Task: estimate the ML-r2SCAN+rVV10 with HSE06 band edges result for titanium nitride (001) in contact with tantalum pentoxide (100).
Answer: Ec − EF at the interface 0.46 eV

Task: estimate the ML-DFT (r2SCAN) result for the (10-1) surface of NaAuI (C2/m).
Answer: ionization potential (IP) 5.14 eV

Q: What does ML-r2SCAN on a learned potential's paths give for V_Ag migration in Ag3PS4 (I-42m, no. 121) (ion charge: 1, path: the easiest)?
A: The activation energy for migration is 0.25 eV.

Task: estimate the ML-DFT (r2SCAN) result for a film of crystalline CdAl on amorphous hafnium oxide, with 2 interfacial O atoms per nm² (remark: a learned potential made the glass; this method failed a lab check).
Answer: eWF 3.69 eV

Task: estimate the ML-RPBE result for a (100) slab of Pd5Os8 (F-43m, no. 216).
Answer: CO adsorption energy (RPBE) -1.63 eV

Task: estimate the ML-r2SCAN+U result for Mg30FePdO32 (P4/mmm, no. 123).
Answer: estimated band gap 0.96 eV

Q: What does ML-r2SCAN+rVV10 give for BaHfBeAs3 (P2_1/m, no. 11)?
A: The plasma frequency is 2.60 eV.

Q: What does ML-r2SCAN+rVV10 give for Zr(0001) on WC-ended W2C(110) (ζ-Fe2N structure) (remark: this method failed a lab check)?
A: The W_sep is 4.94 J/m2.

Q: What does ML-DFT (r2SCAN) give for Mg3Te (Pmmn)?
A: The shear elastic modulus is 13.4 GPa.

Q: What does ML-DFT (r2SCAN) give for amorphous Fe70Zr30 oxide (remark: a learned potential made the glass)?
A: The dielectric constant κ (static) is 18.5.

Q: What does an ML model of the study of a defect (r2SCAN, against HSE06's band edges, with one trapped carrier's self-interaction removed) give for H_i in SrYScO4 (Pnma, no. 62) (remark: further charges may be stable)?
A: The defect formation energy (DFE) with EF at the center of the band gap, under defect-favoring growth conditions is 0.88 eV.

Q: What does ML-r2SCAN with HSE06's shift give for glassy Sb44S44Te12 (remark: a learned potential made the glass; this method failed a lab check)?
A: The estimated Tauc band gap is 1.10 eV.

Task: estimate the ML-DFT (r2SCAN) result for a film of TaAl on amorphous zirconia (remark: a learned potential made the glass).
Answer: unrelaxed Wad 2.38 J/m2

Q: What does ML-hybrid DFT (HSE06) give for Lu2FeSe4 (Fd-3m, no. 227)?
A: The high-frequency dielectric constant is 6.51.

Q: What does ML-r2SCAN+rVV10 give for the molybdenum(100)/single-layer bismuth telluride contact?
A: The work per unit area to rigidly separate the interface is 3.90 J/m2.

Task: estimate the ML-DFT (r2SCAN) result for a dilute La solute in Co (P63/mmc).
Answer: ΔH_sol (elemental solute reference) 3.48 eV

Task: estimate the ML-HSE06 with spin–orbit coupling result for the ZnSeTe (12.5% Te)/ZnSSe (50% Se) heterojunction (substrate: GaAs(001)) (remark: this method failed a lab check).
Answer: VBO (ZnSe0.875Te0.125 relative to ZnS0.5Se0.5) 0.45 eV

Q: What does ML-r2SCAN+rVV10 with HSE06 band edges give for vanadium(110) in contact with tin dioxide (110)?
A: The Ec − EF at the interface is -0.49 eV.

Q: What does ML-DFT (r2SCAN) give for Li10Au3Zn4GaAl2As10 (C222, no. 21)?
A: The ion-clamped dielectric constant (r²SCAN) is 12.6.

Q: What does ML-DFT (r2SCAN) give for a (100) slab of Mg4PdSn (I422, no. 97)?
A: The surface energy γ is 0.81 J/m2.

Task: estimate the ML-r2SCAN+rVV10 result for Pr4SiTe3 (R-3m, no. 166).
Answer: shear elastic modulus 32.7 GPa

Task: estimate the ML-DFT (r2SCAN) result for a (0001) slab of Al9Mo4Ge (P6_3/mmc, no. 194).
Answer: surface energy γ 1.70 J/m2

Task: estimate the ML-r2SCAN+rVV10 with HSE06 band edges result for P63/mmc Ti3Al(0001) on R-3 ScCl3(0001) (remark: this method failed a lab check).
Answer: Ec − EF at the interface 0.82 eV

Q: What does ML-DFT (r2SCAN) give for Ti4AuC2P (P-6m2, no. 187)?
A: The plasma frequency is 3.05 eV.

Q: What does ML-DFT (r2SCAN) give for ordered BiTe0.5S2.5 (P-3, no. 147)?
A: The bulk elastic modulus is 19.1 GPa.

Q: What does ML-DFT (r2SCAN) give for Sr11Ca10La2Mg3Pt3 (P4/nmm, no. 129)?
A: The shear elastic modulus is 11.2 GPa.

Task: estimate the ML-DFT (r2SCAN) result for the a-SiO2/a-HfO2 heterostructure with a ternary oxide interlayer of 75 cation% Tb and 25 cation% Rb (remark: a learned potential made the glass; this method failed a lab check; the HfO2 is largely crystalline).
Answer: ΔVth -0.819 V

Q: What does ML-DFT (r2SCAN) give for a (11-24) slab of CsYSe2 (P6_3/mmc, no. 194)?
A: The surface energy γ is 0.42 J/m2.

Q: What does ML-r2SCAN+rVV10 with HSE06 band edges give for Pn-3m Ag2O(110) on P21/c Ca3WO6(001), fit 4?
A: The VBO (Ag2O relative to Ca3WO6) is 1.60 eV.

Task: estimate the ML-DFT (r2SCAN) result for the As impurity in Pd at T = 400 K.
Answer: GB segregation free energy -0.71 eV

Q: What does ML-r2SCAN+rVV10 give for a (011) slab of PSbO4 (C2/c, no. 15)?
A: The ionization potential (IP) is 6.79 eV.

Q: What does ML-r2SCAN+rVV10 give for the Ta5N6(0001) (P6_3/mcm)/molybdenum ditelluride (0001) (P6_3/mmc) interface (remark: this method failed a lab check)?
A: The W_sep is 1.20 J/m2.